However they are worded, all statements below give machine-learned estimates of the named method's results, not calculations or measurements. Some random noise has been added.

The ML-predicted r2SCAN data give the work of separation (relaxed separated slabs minus the joined interface, per unit area, with the impurity on its preferred side) for a layer of Cu(111) on a substrate of FeSi-type RhSi(001) with a sheet density of 8.0e14 N atoms per cm² sandwiched between them (remark: not checked against measurements) as 1.2 J/m2.
We consider a complex of the Mn_Ge substitutional defect and Li substituting for Ge at nearest-neighbour separation in SiGe, for which the ML-predicted HSE06 binding energy (drop in energy from two distant neutral defects to one neutral pair) is 1.1 eV.
When the Mo adatom and Co at a site normally held by Mo in adjacent positions in the monolayer MoS2 lattice is treated with ML-predicted HSE06, the binding energy (cost of moving the two defects far apart, all species neutral) is 3.49 eV.
The entry for Cr(110) deposited over an amount of C equivalent to 0.17 ML on KCl(110) (rock salt structure) (remark: this method failed a lab check: a work of adhesion's change between two substrates) records the ML-predicted r2SCAN+rVV10 work of separation after relaxation as about 0.59 J/m².
